Crystal, Symmetry, Functional, Phonon contribution to the Helmholtz free energy (T = 100 K) [meV atom⁻¹]
CdPdTeO6, P-31c, ML-r2SCAN+rVV10, 71
Fr2NiF4, I4/mmm, ML-r2SCAN+U, 28
Na2HgMnS4, Pmn2_1, ML-DFT-r2SCAN, 27
dicalcium diborate, P2_1/c, ML-DFT-r2SCAN, 96
Rb2ZrSi3O9, P63/m, ML-DFT-r2SCAN, 79
yttrium sesquitelluride, P-31c, ML-r2SCAN+rVV10, 13
NiGeTeO6, P-31c, ML-DFT-r2SCAN, 77
Ba2TaN3, C2/c, ML-r2SCAN+rVV10, 48
K2CdSiSe2Te2, Fmm2, ML-DFT-r2SCAN, 16
Nb3Ga2Pd4Rh3, P2/m, ML-DFT-r2SCAN, 26
barium cobalt niobate, Pc, ML-r2SCAN+U, 53
Sr6O5Cl2, R-3m, ML-r2SCAN+rVV10, 36
Y2Fe12Ge3Sb4C2, P-3m1, ML-DFT-r2SCAN, 35
CaCdSe2, Pnma, ML-DFT-r2SCAN, 15
Sr3BaTe4, Cmmm, ML-r2SCAN+rVV10, 8
Cu7MgGe8O24, P2/m, ML-DFT-r2SCAN, 70
Ba2AlReO6, Fm-3m, ML-DFT-r2SCAN, 58
HgCr2(P2O7)2, P-1, ML-DFT-r2SCAN, 94
Mg2Ta3O8, C2/m, ML-DFT-r2SCAN, 66
RbHg3F7, C2/m, ML-DFT-r2SCAN, 25
Cu2HgSiSn2Se2, C2, ML-DFT-r2SCAN, 18
Sr3GdRhO6, R-3c, ML-DFT-r2SCAN, 50
Na6Li6UN6, Fdd2, ML-DFT-r2SCAN, 59
terbium orthoniobate, P2/c, ML-DFT-r2SCAN, 66
Al2GeSiTe6, R3, ML-r2SCAN+rVV10, 20
GdSbS3, Pnma, ML-r2SCAN+rVV10, 27
AgCu2SiAl8, P-1, ML-DFT-r2SCAN, 37
CsCaP3O9, Pnma, ML-DFT-r2SCAN, 88
SrGeN2, P2_1/c, ML-DFT-r2SCAN, 62
Li3Sc(AlO3)2, P2_1/c, ML-DFT-r2SCAN, 79
Sr2CuSn6, Amm2, ML-DFT-r2SCAN, 10
In2TeF4, R-3m, ML-DFT-r2SCAN, 31